Within ML-r²SCAN, a-Zr0.55Hf0.37Ca0.08O1.92 (remark: a learned potential made the glass) is found to have a static dielectric constant of 21.3.

Zr2AsSe2 [R-3m] was studied in ML-HSE06, where its estimated band gap equals 0.00 eV.

Within ML-HSE06, CaKTiTaO6 [F-43m] is found to have an electronic permittivity of 4.82.

Within ML-r²SCAN, AgNiVO4 [Pnma] is found to have an estimated band gap of 1.88 eV.

KLi2AcBi2 [P-3m1] was studied in ML-r2SCAN+rVV10, where its mean electron effective mass equals 0.55 m_e.

Within ML-r²SCAN, Mg30CdZnO32(001) [P4/mmm] is found to have an ionization energy of 4.75 eV.

Within ML-DD-RSH-CAM, Cl_O in AuOF [R-3] (remark: further charges may be stable) is found to have a transition level above valence band (+1/0) of 3.25 eV.

Within ML-r²SCAN, the (0001) surface of KTi2RuO6 [P-3] is found to have an ionization energy of 2.30 eV.